According to ML-r2SCAN+rVV10, the (001) surface of CaSrAs (No. 139) has a surface energy γ of 0.59 J m-2. At the ML-r2SCAN+rVV10 level, amorphous aluminum silicon zirconium boron oxynitride (Si/(Al+Si+Zr+B) = 0.37, Zr/(Al+Si+Zr+B) = 0.09, B/(Al+Si+Zr+B) = 0.07, N/(N+O) = 0.5) (remark: a learned potential made the glass) shows a formation energy relative to the pure elements of -2.12 eV per atom. At the ML-DD-RSH-CAM level, the F(O) defect in titania (No. 61) (remark: further charges may be stable) shows a transition level ε(+1/0) measured from the VBM of 4.14 eV. At the ML-r2SCAN+rVV10 with HSE06 band edges level, the V(W) defect in WMoS4 (No. 38) (remark: further charges may be stable) shows a transition level ε(0/-1) measured from the VBM of 0.39 eV. At the ML-r2SCAN with HSE06 band edges level, a Fe3Si contact on AlGaN2 (0001) (remark: this method failed a lab check) shows a Schottky barrier Φn of 1.85 eV. According to ML-r2SCAN meta-GGA, LuSi3/a-Al2O3 (remark: a learned potential made the glass) has an unrelaxed work of adhesion of 1.69 J m-2. According to ML-r2SCAN meta-GGA, Li3NdScH9O9 (No. 1) has an enthalpy of formation of -1.87 eV per atom. At the ML model of the study of a defect (r2SCAN+rVV10, against HSE06's band edges) level, the H(i) defect in Au4CdP12 (No. 14) (remark: further charges may be stable) shows a defect formation energy at mid-gap under the most favorable growth conditions of 1.33 eV. At the ML-r2SCAN with HSE06's shift level, amorphous Al85Ge15 oxynitride with 25% N (remark: a learned potential made the glass; this method failed a lab check) shows a predicted E_Tauc of 4.32 eV. According to ML-HSE06 hybrid DFT, Ba2Na6MgF12 (No. 30) has an ε∞ of 2.01. According to ML-r2SCAN meta-GGA, the (111) surface of Zr4Ag3Au (No. 99) has a surface energy γ of 1.64 J m-2. At the ML-r2SCAN+rVV10 level, the V(Ag)⁰ defect in CaAgInSe3 (No. 63) (Ag-rich) shows a ΔEf of 0.39 eV. According to ML-r2SCAN meta-GGA, the (0001) surface of ScIr3Si7 (R-3c) has a WF of 4.44 eV. At the ML-r2SCAN meta-GGA level, amorphous Si84Mg16 oxynitride with 36% N (remark: a learned potential made the glass) shows a predicted gap with tail states of 3.53 eV. At the ML-r2SCAN+rVV10 level, the (11-22) surface of lithium iodide (No. 164) shows a VBM depth below vacuum of 6.47 eV. At the ML-r2SCAN meta-GGA level, Sr3Al4Sb6Pd6 (R3m) shows an orientation-averaged linear expansion coefficient α(300 K) of 12.2 10⁻⁶/K. At the ML-r2SCAN with HSE06 band edges level, Zn on Ac's site in AcN (P63mc) (in the growth that favours it most) (remark: further charges may be stable) shows a formation energy with the Fermi level at midgap of 2.24 eV. According to ML-r2SCAN meta-GGA, the (010) surface of Al4VAsO11 (No. 2) has a VBM depth below vacuum of 7.75 eV. At the ML-r2SCAN meta-GGA level, Sc5Al2Co3Te5 (No. 194) shows an enthalpy of formation of -0.88 eV per atom. At the ML-r2SCAN meta-GGA level, the Mo impurity in Al at T = 700 K shows a ΔG_seg at grain boundaries of -0.34 eV. At the ML-r2SCAN meta-GGA level, Cs2CaTaO3F3 (No. 160) shows an ε_elec from r2SCAN of 2.95. According to ML-r2SCAN meta-GGA, SrMg3Cu6P5 (No. 71) has an ωp of 2.93 eV. According to ML-r2SCAN meta-GGA, the v(V)⁰ defect in RaV2O6 (No. 62) (V-rich) has a ΔEf of 11.05 eV. According to ML-r2SCAN with HSE06 band edges, Y on 6H-SiC(0001) (remark: this method failed a lab check) has a Schottky barrier Φn of 0.89 eV. According to ML-r2SCAN+rVV10, the (110) surface of HgCd2S3 (Cmc21) (from the bulk band edges) has a VBM depth below vacuum of 6.09 eV. According to ML-r2SCAN meta-GGA, Pr2CuSi (No. 11) has an electrical resistivity at 300 K of 124 μΩ·cm. According to ML-r2SCAN+U+rVV10, FeOs2F12 (P-1) has a conduction-band effective mass of 21.6 m0. According to ML-r2SCAN meta-GGA, Rh2AuIr4Ga (P4/mmm) has a G of 109 GPa. According to ML-r2SCAN+rVV10 with HSE06 band edges, P on S's site in CuSbS2 (Pnma) (in the growth that favours it most) (remark: further charges may be stable) has a formation energy with the Fermi level at midgap of 0.68 eV. According to ML-r2SCAN meta-GGA, Mg7Cd3Se2Te8 (No. 156) (temperature: 300) has an isotropic average of the lattice thermal conductivity tensor at 300 K without isotopic disorder (phonon Boltzmann equation, r2SCAN meta-GGA) of 5.3 W m-1 K-1. According to ML-r2SCAN+rVV10 with HSE06 band edges, Cmcm CrB(111) on Ibam SiSe2(110), fit 4 (remark: this method failed a lab check) has a Schottky barrier Φn of 0.57 eV. At the ML model of the study of a defect (r2SCAN, against HSE06's band edges) level, the F(O) defect in Cs3NbO4 (No. 31) (remark: further charges may be stable) shows a defect formation energy at mid-gap under the most favorable growth conditions of 0.09 eV.